Within ML-r2SCAN, BaHfNb2Zn2Ni3 (space group No. 155) is found to have a predicted band gap of 0.0 eV.